Estimated by a model fitted to DFT

{"compound": "P-3m1 Zr5Te6(10-11)/I-42d CuGaTe2(110)", "method": "ML-r²SCAN+rVV10", "remark": "this method failed a lab check: work of separation", "ideal work of separation [J/m2]": 0.71}
{"compound": "P6_3/mmc Mo2GaC(0001)/Im-3m Ta(110)", "method": "ML-r²SCAN+rVV10", "ideal work of separation [J/m2]": 5.95}
{"compound": "P4/mmm Sr2Nb5O9(001) on P21/c ZrO2(111)", "method": "ML-r²SCAN+rVV10", "remark": "this method failed a lab check: work of separation", "ideal work of separation [J/m2]": 1.33}
{"compound": "Pm-3m MgAg(110)/I-42d ZnSnSb2(110)", "method": "ML-r²SCAN+rVV10", "remark": "this method failed a lab check: work of separation", "ideal work of separation [J/m2]": 1.23}
{"compound": "P6_3/mmc V2AlC(0001)/Pm-3m SrZrO3(100)", "method": "ML-r²SCAN+rVV10", "remark": "this method failed a lab check: work of separation", "ideal work of separation [J/m2]": 2}
{"compound": "I4/mmm NbGa3(112)/Fd-3m YIr2(110)", "method": "ML-r²SCAN+rVV10", "ideal work of separation [J/m2]": 3.6}
{"compound": "P4/mbm Nb3B2(100)/Pm-3m TiTc(110)", "method": "ML-r²SCAN+rVV10", "ideal work of separation [J/m2]": 4.87}
{"compound": "P4/mmm CoPt(001)/Cmcm ZrSi2(021)", "method": "ML-r²SCAN+rVV10", "ideal work of separation [J/m2]": 4.13}
{"compound": "Imm2 Cu2GeTe3(010)/I-4 Zr3Te(101)", "method": "ML-r²SCAN+rVV10", "ideal work of separation [J/m2]": 2.37}
{"compound": "Fm-3m Co2MnSn(100)/I-43m Li3NbO4(100)", "method": "ML-r²SCAN+rVV10", "remark": "this method failed a lab check: work of separation", "ideal work of separation [J/m2]": 1.91}
{"compound": "Pm-3m SrHg(100)/Pa-3 FeS2(100)", "method": "ML-r²SCAN+rVV10", "remark": "this method failed a lab check: work of separation", "ideal work of separation [J/m2]": 1.9}
{"compound": "F-43m TiCoSb(110)/F-43m BeSe(110)", "method": "ML-r²SCAN+rVV10", "ideal work of separation [J/m2]": 0.95}
{"compound": "Fd-3m TiW(100) [bcc (100)]/Fm-3m Pt(110)", "method": "ML-r²SCAN+rVV10", "ideal work of separation [J/m2]": 6.04}
{"compound": "P6_3/mmc Hf(10-11)/P6/mmm SrAg5(0001)", "method": "ML-r²SCAN+rVV10", "ideal work of separation [J/m2]": 2.73}
{"compound": "P6/mmm HfB2(10-11) on F-43m AgI(111)B", "method": "ML-r²SCAN+rVV10", "remark": "this method failed a lab check: work of separation", "ideal work of separation [J/m2]": 1.29}
{"compound": "Imma NiFe2O4(100) [spinel (110)]/Fm-3m Rb2Se(110)", "method": "ML-r²SCAN+rVV10", "ideal work of separation [J/m2]": 1.15}
{"compound": "Fm-3m Rh(110)/Pnma Ir2Si(010)", "method": "ML-r²SCAN+rVV10", "ideal work of separation [J/m2]": 4.62}
{"compound": "P-6m2 MoP(10-11)/Fd-3m PrMg2(110)", "method": "ML-r²SCAN+rVV10", "ideal work of separation [J/m2]": 3.01}